Provenance: each value below was estimated by a machine-learned model emulating the named method, and none was calculated or measured. Some random noise has been added.

Within ML-r2SCAN, the relaxed film-substrate work of separation for B-ended ZrB2(0001) (aluminium diboride structure) covered first with B impurities at 2.6e14 cm⁻² and then with Pb(111) (remark: not checked against measurements) comes to 0.82 J/m².
The predicted relaxed separation energy per unit area for the Ni(001)/Pd-ended delafossite-type PdCoO2(0001) boundary decorated with O at a dose of 3.1e14 cm^-2 (remark: this method has passed no lab check, and failed one on pairs that react), using ML-r2SCAN+rVV10, is 4.1 J/m².
According to ML-r2SCAN, the relaxed interfacial work of separation for Mo(110) bonded to B-ended TiB2(0001) (aluminium diboride structure) with an amount of H equivalent to 0.39 ML in between (remark: not checked against measurements) equals 4.43 J/m².
For Ag(111)/B-ended TiB2(0001) (aluminium diboride structure) with C at an areal density of 1.8 nm^-2 between film and substrate (remark: this method has passed no lab check, and failed one on pairs that react), the ML-r2SCAN+rVV10 impurity-modified work of separation is about 2.57 J/m2.
Within the ML-r2SCAN approximation, the interfacial work of separation (both surfaces relaxed, impurity retained by the one that binds it more strongly) for the Cu(111)/molybdite-type MoO3(100) boundary decorated with 5.8 atoms of H per square nanometre (remark: not checked against measurements) takes the value 0.6 J/m2.
Going by ML-r2SCAN, the work of separation (relaxed separated slabs minus the joined interface, per unit area, with the impurity on its preferred side) for the interface between Au(111) and zinc blende-type SiC(110) containing 11.7 atoms/nm² of S (remark: not checked against measurements) should be 0.1 J/m2.
For the impurity-modified work of separation of an interface holding N at 8.0 atoms per nm² between Os(0001) and YF3(001) (β-YF3 structure) (remark: not checked against measurements), ML-r2SCAN yields about 0.47 J/m².
